{"formula": "CaCoSi3", "sg": "I4mm", "case": "Va_Co[0] defect, Co-rich limit", "xc": "ML-r²SCAN", "ΔEf [eV]": 2.1}